Estimates from a network trained on simulations for real and hypothetical materials (not simulated directly).

Within ML-DFT-r2SCAN, the diamond (111)–In interface is found to have an interfacial energy γ of 3.54 J m⁻².
the H-terminated diamond (111)–Ti3Au interface was studied in ML-DFT-r2SCAN, where its interfacial energy γ equals 0.94 J m⁻².
Within ML-DFT-r2SCAN, La2Sb on 6H-SiC(000-1) is found to have an interfacial energy γ of 1.53 J m⁻².
ScPt on α-Ga2O3(0001) was studied in ML-DFT-r2SCAN, where its interfacial energy γ equals -3.02 J m⁻².
the CdS (0001)–WNi4 interface was studied in ML-DFT-r2SCAN, where its interfacial energy γ equals 0.94 J m⁻².
the AlSb (001)–Mo interface was studied in ML-DFT-r2SCAN, where its interfacial energy γ equals 1.21 J m⁻².
the InAs (001)–Os interface was studied in ML-DFT-r2SCAN, where its interfacial energy γ equals 1.77 J m⁻².
Within ML-DFT-r2SCAN, the diamond (110)–Mg2Cu interface is found to have an interfacial energy γ of 3.87 J m⁻².
Within ML-DFT-r2SCAN, the diamond (001)–Zr2Ga interface is found to have an interfacial energy γ of 2.99 J m⁻².
Within ML-DFT-r2SCAN, the Si (111)–MoPt2Si3 interface, with segregated Ga is found to have an interfacial energy γ of 0.63 J m⁻².
Within ML-DFT-r2SCAN, the AlGaAs2 (110)–TiCu interface is found to have an interfacial energy γ of 0.10 J m⁻².
the c-BN (001)–IrSn2 interface was studied in ML-DFT-r2SCAN, where its interfacial energy γ equals 4.89 J m⁻².
the GaAs (001)–TaCr2 interface was studied in ML-DFT-r2SCAN, where its interfacial energy γ equals 1.08 J m⁻².
the ZnSe (110)–TaMoN interface was studied in ML-DFT-r2SCAN, where its interfacial energy γ equals 0.25 J m⁻².
Within ML-DFT-r2SCAN, the GaN (0001)–PdGe interface is found to have an interfacial energy γ of 1.52 J m⁻².
MgB2 on N-terminated diamond(111) was studied in ML-DFT-r2SCAN, where its interfacial energy γ equals 4.14 J m⁻².